Surrogate-model predictions for possibly hypothetical materials (not simulated directly)

tetragonal AlGa2Sb3 [I-4m2, no. 119] | ML-r2SCAN+rVV10 shifted to the HSE06 gap | index of refraction along c at a wavelength of 589 nm: 4.4